Estimates for ideal, clean interfaces

ML-r2SCAN+rVV10 gives indium(101) [I4/mmm]/gallium(111) [Cmce] an interfacial work of separation of 1.24 J m⁻². ML-r2SCAN+rVV10 predicts that niobium arsenide (101) [I4_1md]/barium hexafluorostannate (11-20) [R-3] (remark: this method failed a lab check: work of separation) has an interfacial work of separation of 0.51 J m⁻². ML-r2SCAN+rVV10 predicts that lanthanum yttrium oxide (001) [Pnma]/barium bismuthate (10-1) [C2/m] has an interfacial work of separation of 1.73 J m⁻². ML-r2SCAN+rVV10 gives cobalt(111) [Fm-3m]/tantalum phosphide (103) [I4_1md] an interfacial work of separation of 3.76 J m⁻².